ML-DFT-r2SCAN predicts that a (111)-oriented Mg2Si4Sr surface [P42/mnm] has a γ_surf of 0.70 J/m2. ML-DFT-PBEsol predicts that Ag2Ir2PuTi [P3121] has a ρ(300 K) of 76 micro-ohm cm. an ML model of a learned potential predicts that amorphous As46Si54 has a mass per unit volume of 3.82 g/cc. ML-DFT-r2SCAN gives BLuNRu [P4/nmm] an intraband plasma frequency of 4.87 eV.